Surrogate-model predictions

At the ML-estimated r²SCAN+rVV10 level, Sr₂Ru₃O₁₀(10-1) (C2/m) on top of Co₂MnGe(100) (Fm-3m) shows a W_sep of 3.82 J/m². At the ML-estimated r²SCAN+rVV10 level, CoB(210) (Pnma) on top of YPt₂(110) (Fd-3m) shows a W_sep of 3.41 J/m². According to ML-estimated r²SCAN+rVV10, Zr₂Ni(101) (I4/mcm) on top of KLaO₂(10-14) (R-3m) (remark: this method failed a lab check: work of separation) has a W_sep of 1.19 J/m². At the ML-estimated r²SCAN+rVV10 level, P42/mnm TaO2(100) on P2/c InNbO4(010) (remark: this method failed a lab check: work of separation) shows a W_sep of 1.38 J/m². At the ML-estimated r²SCAN+rVV10 level, Fm-3m Au(100) on Pm-3m Sr3SnO(110) shows a W_sep of 1.8 J/m². At the ML-estimated r²SCAN+rVV10 level, P42/mnm Ti2N(111) on Fm-3m Pd(100) shows a W_sep of 5.02 J/m². At the ML-estimated r²SCAN+rVV10 level, Zr₂Ni(101) (I4/mcm) on top of Ag(111) (Fm-3m) shows a W_sep of 2.6 J/m². At the ML-estimated r²SCAN+rVV10 level, GeS₂(001) (P2₁/c) on top of CaCl₂(100) (Pnnm) shows a W_sep of 0.15 J/m². According to ML-estimated r²SCAN+rVV10, VIr₃(100) (Pm-3m) on top of Ag(110) (Fm-3m) has a W_sep of 3.24 J/m². According to ML-estimated r²SCAN+rVV10, Ti₂O(10-10) (P-3m1) on top of Pd(100) (Fm-3m) has a W_sep of 5.43 J/m². At the ML-estimated r²SCAN+rVV10 level, Co₂MnSi(110) (Fm-3m) on top of ZrSi₂(021) (Cmcm) shows a W_sep of 3.3 J/m². According to ML-estimated r²SCAN+rVV10, V₃Sb(110) (Pm-3n) on top of Sm(0001) (P6₃/mmc) has a W_sep of 3.34 J/m².